formula & space group & functional & CBM effective mass [m_0] \\
\hline
Ni$_{3}$In$_{6}$SrNa$_{2}$P$_{4}$O$_{24}$ & P4/nbm & ML-r2SCAN & 0.4 \\
Tb$_{3}$Ba$_{3}$NaSi$_{6}$O$_{20}$ & Ama2 & ML-r2SCAN & 0.5 \\
ZnNa$_{2}$Ge$_{2}$Se$_{6}$ & I4/mcm & ML-r²SCAN+rVV10 & 0.5 \\
C4B5N3I2 & P-1 & ML-r²SCAN+rVV10 & 1.1 \\
Zn4CdAg8Hg3F24 & P-1 & ML-r²SCAN+U & 0.5 \\
BP (boron phosphide) & P6$_{3}$mc & ML-r2SCAN & 0.4 \\
WTl$_{4}$O$_{5}$ & I4 & ML-r2SCAN & 0.7 \\
C$_{6}$H$_{6}$BrClKNO$_{3}$S & P2$_{1}$/c & ML-r²SCAN+rVV10 & 6 \\
Ge(SO$_{4}$)$_{2}$ (germanium(IV) sulfate) & R3 & ML-r2SCAN & 0.6 \\
TaON (tantalum oxynitride) & P2$_{1}$/m & ML-r2SCAN & 0.8 \\
CdTl$_{2}$Cl$_{2}$F$_{2}$ & Pca2$_{1}$ & ML-r2SCAN & 0.7 \\
Os$_{2}$Cr$_{2}$O$_{11}$ & R$\bar{3}$m & ML-r²SCAN+U & 1.7 \\
Bi$_{4}$K$_{9}$Cs$_{3}$F$_{28}$ & P$\bar{1}$ & ML-r2SCAN & 4 \\
Li5Mg3GeN5 & P1 & ML-r2SCAN & 0.4 \\
Ca$_{2}$SrS$_{3}$ & Pc & ML-r2SCAN & 0.5 \\
Bi$_{2}$TiNaK$_{2}$ & Ibam & ML-r²SCAN+rVV10 & 2.0 \\
C$_{9}$H$_{15}$NOS & P$\bar{1}$ & ML-r²SCAN+rVV10 & 5 \\
K$_{3}$FI$_{2}$ & P$\bar{3}$m1 & ML-r²SCAN+rVV10 & 0.4 \\
pyrochlore cadmium pyroantimonate & - & ML-r2SCAN & 0.21 \\
C32H26N2 & Pmc21 & ML-r²SCAN+rVV10 & 4 \\
HgAs$_{2}$O$_{4}$ & P4$_{2}$/mbc & ML-r²SCAN+U & 0.8 \\
NiCo$_{6}$Fe$_{3}$Mn$_{2}$F$_{24}$ & P4$_{2}$/mnm & ML-r²SCAN+U & 8 \\
C16H6Cu2N16 & P-1 & ML-r²SCAN+rVV10 & 13 \\
Ca$_{2}$SrBN$_{3}$ & P4/mmm & ML-r2SCAN & 0.4 \\
IrKCl$_{4}$ & C2/m & ML-r²SCAN+rVV10 & 1.7 \\
In$_{9}$Na$_{21}$Rb$_{2}$Ge$_{2}$Se$_{29}$ & P$\bar{1}$ & ML-r²SCAN+rVV10 & 0.3 \\
PaIr$_{2}$K$_{2}$Se$_{6}$ & C2/m & ML-r²SCAN+rVV10 & 1.4 \\
ZrCe$_{3}$Br$_{4}$Cl$_{12}$ & C2 & ML-r²SCAN+rVV10 & 48 \\
Nd$_{4}$N$_{4}$S$_{3}$ & Amm2 & ML-r2SCAN & 0.6 \\
Hf2Rh2BiAs & Pm & ML-r²SCAN, over all directions & 0.19 \\
Ag$_{3}$N$_{3}$O$_{6}$SSe & P$\bar{1}$ & ML-r2SCAN & 4 \\
Mg$_{3}$Na$_{2}$Rb$_{3}$H$_{15}$ & Pnc2 & ML-r2SCAN & 0.8 \\